ML-r²SCAN gives Sc6ZnIr5 (Immm) a modulus of rigidity (G) of 67 GPa.
ML-r²SCAN with HSE06's shift predicts that glassy Hf0.87Al0.13O0.774N0.774 (remark: a learned potential made the glass; this method failed a lab check) has a predicted optical band gap (Tauc) of 3.30 eV.
ML-r²SCAN+rVV10 predicts that a Sb(0001)/SrMoO4(112) stack (remark: this method failed a lab check) has a work of separation (WoS) of 0.33 J/m2.
ML-r²SCAN+rVV10 gives Zr15H19IV2O2S (P-1) an E_form of -0.84 eV atom⁻¹.
ML-r²SCAN+rVV10 with HSE06 band edges gives a GaSb(110)/BeSe(110) junction, lattice match 2 a band offset VBM(GaSb) − VBM(BeSe) of 1.71 eV.
an ML model of the study of adsorption in HSE06+D4 (starting from r²SCAN's structures) gives Tm2Rh12As7(10-10) surface (P-6) a ΔE_ads of H (HSE06-D4) of -1.01 eV.
ML-HSE gives Li3La(BO3)2 (P21/c) a predicted energy band gap of 6.53 eV.
ML-r²SCAN predicts that Sc3WSb4(01-12) surface (R-3m) has a work function of 4.36 eV.